Values estimated by a neural network for possibly hypothetical materials (not first-principles results)

ML-r2SCAN meta-GGA run on ScNi3Si2 (C2/m) finished: modulus of rigidity = 78 GPa
ML-r2SCAN meta-GGA run on Co55Y27Si13B5 amorphous alloy (remark: a learned potential made the glass; the modulus is about 15% above a fully relaxed glass's) finished: elastic modulus (E) = 92 GPa